Compound & Symmetry & Case & Method & Surface formation energy [J/m^2] \\
\hline
La13Ga11O24Se12 & Amm2, #38 & (100) face & ML-r²SCAN & 0.90 \\